Estimated by a model fitted to DFT

Ti₃AlC₂(0001) [P6₃/mmc] on CaSnF₆(112̄0) [R3̄] was studied in ML-estimated r2SCAN+rVV10 (remark: this method failed a lab check: work of separation), where its work of separation equals 3.5 J/m².

Within ML-estimated r2SCAN+rVV10, Nb₂₁S₈(110) [I4/m] on Os(0001) [P6₃/mmc] is found to have a work of separation of 5.07 J/m².

R-3c GaF3(01-12) on Pnnm FeSe2(010) was studied in ML-estimated r2SCAN+rVV10, where its work of separation equals 0.69 J/m².

Pm-3m LaMg(100) on Cmcm YGe(001) was studied in ML-estimated r2SCAN+rVV10, where its work of separation equals 1.77 J/m².

Cd(0001) [P6₃/mmc] on BaTi₂O₅(001) [C2] was studied in ML-estimated r2SCAN+rVV10 (remark: this method failed a lab check: work of separation), where its work of separation equals 0.43 J/m².

Zr₅Al₃C(101̄0) [P6₃/mcm] on Ge(100) [Fd3̄m] was studied in ML-estimated r2SCAN+rVV10 (remark: this method failed a lab check: work of separation), where its work of separation equals 2.53 J/m².

Within ML-estimated r2SCAN+rVV10, Pd(111) on an olivine-type BeAl₂O₄(101) substrate (remark: this method failed a lab check: a work of adhesion's change between two substrates) is found to have a work of separation of 1.38 J/m².

Within ML-estimated r2SCAN+rVV10, AlP(110) [F4̄3m] on Li₃Sb(110) [Fm3̄m] is found to have a work of separation of 0.88 J/m².

Within ML-estimated r2SCAN+rVV10, PtTe₂(0001) [P3̄m1] on Zr₅Ge₃(0001) [P6₃/mcm] is found to have a work of separation of 2.01 J/m².

ThNi₂(101̄1) [P6/mmm] on TiSi₂(010) [Cmcm] was studied in ML-estimated r2SCAN+rVV10, where its work of separation equals 3.7 J/m².

Within ML-estimated r2SCAN+rVV10, SmRh(111) [Pm3̄m] on TiAl(001) [P4/mmm] is found to have a work of separation of 4.2 J/m².

TiAl₃(101) [I4/mmm] on RaF₂(111) [Fm3̄m] was studied in ML-estimated r2SCAN+rVV10 (remark: this method failed a lab check: work of separation), where its work of separation equals 0.9 J/m².

F-43m ZnTe(111)B on P3121 Se(10-10) was studied in ML-estimated r2SCAN+rVV10, where its work of separation equals 0.27 J/m².

Within ML-estimated r2SCAN+rVV10, Hf(101̄0) [P6₃/mmc] on CuS(0001) [P6₃/mmc] is found to have a work of separation of 4.04 J/m².

Within ML-estimated r2SCAN+rVV10, Hf₂N₂S(0001) [P3̄m1] on Rb₂Te(111) [Fm3̄m] is found to have a work of separation of 0.27 J/m².

TaB(001) [Cmcm] on Sb₂Te₃(0001) [R3̄m] was studied in ML-estimated r2SCAN+rVV10 (remark: this method failed a lab check: work of separation), where its work of separation equals 1.51 J/m².

Within ML-estimated r2SCAN+rVV10, P4mm BaTiO3(100) on F-43m SiGe(110) is found to have a work of separation of 1.12 J/m².

BaMoO₃(100) [Pm3̄m] on Pd₃Sn(111) [Pm3̄m] was studied in ML-estimated r2SCAN+rVV10, where its work of separation equals 1.57 J/m².

Within ML-estimated r2SCAN+rVV10, ScAl₃(100) [Pm3̄m] on V₅Si₃(100) [I4/mcm] is found to have a work of separation of 3.57 J/m².

Within ML-estimated r2SCAN+rVV10, LiGa(111) [Fd3̄m] on ZnTe(111)B [F4̄3m] (remark: this method failed a lab check: work of separation) is found to have a work of separation of 0.9 J/m².

Within ML-estimated r2SCAN+rVV10, FeNi₃(111) [Pm3̄m] on BAs(110) [F4̄3m] (remark: this method failed a lab check: work of separation) is found to have a work of separation of 2.66 J/m².

TiAl(101) on a molybdenum disilicide-type WSi₂(001) substrate was studied in ML-estimated r2SCAN+rVV10 (remark: this method has passed no lab check, and failed one on pairs that react), where its work of separation equals 3.61 J/m².

Within ML-estimated r2SCAN+rVV10, C2/m CuAl(11-2) on Pm-3m VTc(110) is found to have a work of separation of 4.09 J/m².

Within ML-estimated r2SCAN+rVV10, Fd-3m MgCu2(111) on Pm-3m TbZn(100) is found to have a work of separation of 2.95 J/m².